All values below are estimates from a machine-learned model of what the named method would give, not calculations or measurements. Some random noise has been added.

At the ML-estimated r²SCAN level, the best-site segregation energy (interface minus semiconductor interior) for interstitial Ni placed at the BaGe6 (relaxed from COD 4341768)-on-Si(001) interface (remark: an idealized interface) is about -1.73 eV.
Question: For Sc at an interstitial site in the interfacial region of YCu5/Si(001) (remark: an idealized interface), what is the energy of segregation (dopant at the optimal interface site minus dopant in the semiconductor) in ML-estimated r²SCAN? Answer: about -2.0 eV.
The interface segregation energy (lowest-energy interface site minus semiconductor bulk site) that ML-estimated r²SCAN assigns to the a-AlO1.29N0.14/Si(001) heterointerface hosting a single N interstitial (remark: an idealized interface; a learned potential made the glass) is -1.7 eV.
Property: dopant segregation energy; system: an interface between K and SiGe(110) containing substitutional Ga (remark: an idealized interface); ML-estimated r²SCAN value: about -0.62 eV.
Based on ML-estimated r²SCAN, the segregation energy (energy change on moving the dopant from inside the semiconductor to its most stable interface site) for the Li_i defect at the interface between Ni2Ge and Si(110) (remark: an idealized interface) is estimated at -0.7 eV.
Modelling the Ta_i defect at the plane of contact between Sb and Si(001) (remark: an idealized interface) with ML-estimated r²SCAN, one finds that the energy of segregation (dopant at the optimal interface site minus dopant in the semiconductor) is about -0.7 eV.
Modelling substitutional Se at the SiGe(110) face beneath a layer of RhSi (remark: an idealized interface) with ML-estimated r²SCAN, one finds that the segregation energy (negative when the best interface site is more stable than a site inside the semiconductor) is -1.8 eV.
ML-estimated r²SCAN | substitutional C at the interface of EuSi2 on Si(110) (remark: an idealized interface) | interfacial segregation energy (energy at the preferred interface site, taking the semiconductor interior as zero) | about -1.4 eV
In ML-estimated r²SCAN, the solute segregation energy (energy with the dopant at its preferred interface site less that with it in the semiconductor) associated with the La2Ni3/Si(001) interface with the Nb interstitial (remark: an idealized interface) is -2.1 eV.
